Estimated by a model fitted to DFT

- m-HfO2, interstitial sodium beside a La_Hf substitution: surrogate HSE06 (remark: shallow levels aren't counted) position of the 0/-2 level above the VBM 5.63 eV